Estimates from a network trained on simulations:

According to ML-r2SCAN+rVV10 with HSE06 band edges, monolayer SnS on IrTe2 (remark: this method failed a lab check) has a Schottky barrier Φn of 1.5 eV.

At the ML-r2SCAN+rVV10 with HSE06 band edges level, the zirconium carbide (100)/1L palladium disulfide contact (remark: this method failed a lab check) shows a Schottky barrier Φn of 0.5 eV.